| compound | functional | remark | result |
|---|---|---|---|
| monoclinic LaTaO$_{4}$(100)/orthorhombic BaCO$_{3}$(001) heterostructure | ML-r²SCAN+rVV10 with HSE06 band edges | - | VBO (film relative to the substrate) 0.1 eV |
| Ti$_{2}$CCl$_{2}$/monolayer MoSi$_{2}$N$_{4}$ contact | ML-r²SCAN+rVV10 with HSE06 band edges | this method failed a lab check | barrier height Φ$_{Bn}$ 1.4 eV |